formula; symmetry; method; bulk modulus [GPa]
orthorhombic Cs2ReO3Br3; Pnma; ML-r²SCAN+rVV10; 16.0
LaIr3Ge3; I4/mmm; ML-r2SCAN meta-GGA; 163
cubic yttrium hexaboride; Pm-3m; ML-r²SCAN+rVV10; 178
orthorhombic Zr3Mo; Immm; ML-r2SCAN meta-GGA; 114